Estimates for ideal, clean interfaces

surrogate r2SCAN+rVV10 predicts that monoclinic ZrTe3(001) covered by orthorhombic FeAl3Si2(001) has a work of separation of 0.97 J/m².
surrogate r2SCAN+rVV10 predicts that Cmc21 Ag2GeS3(100) on F-43m GaSb(110) has a work of separation of 0.26 J/m².
surrogate r2SCAN+rVV10 predicts that trigonal Li2CeP2(0001) covered by tetragonal HfSiS(001) (remark: this method failed a lab check: work of separation) has a work of separation of 0.47 J/m².
surrogate r2SCAN+rVV10 predicts that P63/mmc Nb2AlC(0001) on R-3m Bi2Se3(0001) (remark: this method failed a lab check: work of separation) has a work of separation of 3.02 J/m².
surrogate r2SCAN+rVV10 predicts that Fdd2 Sr3As4(110) on Ibam Na3AgO2(110) has a work of separation of 1.13 J/m².
surrogate r2SCAN+rVV10 predicts that Fd-3m HfW2(100) on P-6m2 MoP(0001) has a work of separation of 5.55 J/m².
surrogate r2SCAN+rVV10 gives cubic CsCl(100) covered by rhombohedral CuInO2(11-20) a work of separation of 0.57 J/m².
surrogate r2SCAN+rVV10 predicts that tetragonal MgF2(110) covered by hexagonal Nb2GaC(10-10) (remark: this method failed a lab check: work of separation) has a work of separation of 0.82 J/m².
surrogate r2SCAN+rVV10 gives K(110) on AlF3(11−20) (remark: this method failed a lab check: a work of adhesion's change between two substrates) a work of separation of 0.58 J/m².
surrogate r2SCAN+rVV10 predicts that tetragonal ZnSnAs2(100) covered by cubic NiAl(110) (remark: this method failed a lab check: work of separation) has a work of separation of 1.42 J/m².
surrogate r2SCAN+rVV10 gives Fd-3m YNi2(111) on F-43m TaRuSb(110) (remark: this method failed a lab check: work of separation) a work of separation of 3.2 J/m².
surrogate r2SCAN+rVV10 predicts that rhombohedral LaAlO3(0001) covered by CsCl-type HoHg(111) (remark: this method failed a lab check: work of separation) has a work of separation of 1.81 J/m².
surrogate r2SCAN+rVV10 predicts that Pnma BaI2(101) on I41/amd TiO2(101) has a work of separation of 0.51 J/m².
surrogate r2SCAN+rVV10 gives monoclinic ScTaO4(010) covered by tetragonal HfO2(001) a work of separation of 2.2 J/m².
surrogate r2SCAN+rVV10 predicts that Fm-3m Ag(111) on C2/m NbSb2(20-1) has a work of separation of 1.61 J/m².
surrogate r2SCAN+rVV10 gives orthorhombic Rb2P3(111) covered by cubic BaZrO3(110) a work of separation of 0.68 J/m².
surrogate r2SCAN+rVV10 gives trigonal Ho2O2Se(01-11) covered by tetragonal NbPd3(001) (remark: this method failed a lab check: work of separation) a work of separation of 2.13 J/m².
surrogate r2SCAN+rVV10 gives cubic C(100) covered by hexagonal NbN(10-12) (remark: this method failed a lab check: work of separation) a work of separation of 5.87 J/m².
surrogate r2SCAN+rVV10 gives hexagonal SrIn2P2(0001) covered by cubic Mo3Si(100) (remark: this method failed a lab check: work of separation) a work of separation of 2.84 J/m².
surrogate r2SCAN+rVV10 predicts that cubic Li2Te(111) covered by hexagonal NbB2(0001) (remark: this method failed a lab check: work of separation) has a work of separation of 1.11 J/m².
surrogate r2SCAN+rVV10 predicts that P6/mmm SrAg5(10-10) on P-6m2 TaN(10-10) has a work of separation of 1.84 J/m².
surrogate r2SCAN+rVV10 gives cubic Ti2C(111) covered by cubic LuRh2(111) a work of separation of 5.6 J/m².
surrogate r2SCAN+rVV10 gives Fm-3m YPo(100) on Pm-3n Nb3Au(110) a work of separation of 1.99 J/m².
surrogate r2SCAN+rVV10 predicts that monoclinic CuNbO3(110) covered by AuCu3-type TmIn3(100) (remark: this method failed a lab check: work of separation) has a work of separation of 1.94 J/m².
surrogate r2SCAN+rVV10 predicts that cubic GaAs(111)A covered by hexagonal Ni3N(0001) (remark: this method failed a lab check: work of separation) has a work of separation of 2.47 J/m².
surrogate r2SCAN+rVV10 gives β-PbF2(111) covered by hexagonal SrCuAs(0001) a work of separation of 1.03 J/m².
surrogate r2SCAN+rVV10 predicts that P-421c Pd4Se(001) on I23 Bi12GeO20(100) (remark: this method failed a lab check: work of separation) has a work of separation of 1.33 J/m².
surrogate r2SCAN+rVV10 predicts that trigonal Ti6O(0001) covered by hexagonal Pt2B(10-10) has a work of separation of 5.53 J/m².
surrogate r2SCAN+rVV10 gives B2 HoMg(110) covered by C49 ZrSi2(001) a work of separation of 2.5 J/m².
surrogate r2SCAN+rVV10 gives tetragonal Zr3GeO8(001) covered by tetragonal Hf3Ge2(100) (remark: this method failed a lab check: work of separation) a work of separation of 2.92 J/m².
surrogate r2SCAN+rVV10 gives orthorhombic AlInN2(010) [wurtzite (10-10)] covered by Ruddlesden-Popper Ca3Ti2O7(110) a work of separation of 1.35 J/m².
surrogate r2SCAN+rVV10 predicts that rhombohedral CuGaO2(01-12) covered by tetragonal Ta4N5(001) (remark: this method failed a lab check: work of separation) has a work of separation of 1.38 J/m².